Q: What does ML-r2SCAN+rVV10 give for the (001) CuAl3P2Te2 surface (space group No. 115)?
A: The E_vac − E_VBM is 5.12 eV.

Task: estimate the ML-r2SCAN+rVV10 result for amorphous Hf96Ca4 oxide (remark: a learned potential made the glass).
Answer: formation energy -3.73 eV atom⁻¹

Task: estimate the ML-RPBE result for the (010) Ca3CePt4 surface (space group No. 74).
Answer: carbon adsorption energy calculated with the RPBE functional 3.29 eV

Task: estimate the ML-r2SCAN+rVV10 result for amorphous Ta25.07Ti3.5Si0.58O70.85 (remark: a learned potential made the glass).
Answer: density 7.06 g/cm³